At the ML-r²SCAN+rVV10 level, amorphous Si63W37 at 2.535 g/cm³ (remark: a learned potential made the glass) shows a formation energy per atom (E$_{form}$) of 0.24 eV atom⁻¹.

At the ML-r²SCAN+rVV10 level, amorphous In$_{17.4}$Ga$_{12.7}$Zn$_{12.3}$O$_{57.5}$ (remark: a learned potential made the glass) shows a formation energy per atom (E$_{form}$) of -1.79 eV atom⁻¹.

At the ML-r²SCAN level, amorphous copper-hafnium-zirconium-phosphorus (47 at.% Cu, 14 at.% Hf, 11 at.% Zr and 28 at.% P) (remark: a learned potential made the glass) shows a formation energy per atom (E$_{form}$) of -0.52 eV atom⁻¹.

According to ML-r²SCAN, amorphous Si60La40 (remark: a learned potential made the glass) has a formation energy per atom (E$_{form}$) of -0.54 eV atom⁻¹.

According to ML-r²SCAN+rVV10, amorphous silver-arsenic-selenium (16 at.% Ag, 38 at.% As and 46 at.% Se) (remark: a learned potential made the glass) has a formation energy per atom (E$_{form}$) of -0.01 eV atom⁻¹.

According to ML-r²SCAN+rVV10, amorphous Ge$_{15.6}$Ti$_{11.3}$Te$_5$Nb$_{1.3}$O$_{66.9}$ (remark: a learned potential made the glass) has a formation energy per atom (E$_{form}$) of -2.19 eV atom⁻¹.

At the ML-r²SCAN+rVV10 level, amorphous Ge$_{14.1}$In$_{12}$Sn$_{5.7}$Si$_{3.5}$O$_{64.7}$ (remark: a learned potential made the glass) shows a formation energy per atom (E$_{form}$) of -1.86 eV atom⁻¹.

At the ML-r²SCAN level, amorphous cobalt-boron-oxygen (61 at.% Co, 22 at.% B and 17 at.% O) (remark: a learned potential made the glass) shows a formation energy per atom (E$_{form}$) of -0.25 eV atom⁻¹.